# Values estimated by a neural network for known or invented materials (not simulated directly)

According to ML-DFT-HSE06, BaFeZn3CoO7 in Cmc21 has a predicted electronic band gap of 3.18 eV.

According to ML-DFT-HSE06, NaFe2Sb2O10K3 in C2/m has a predicted electronic band gap of 3.44 eV.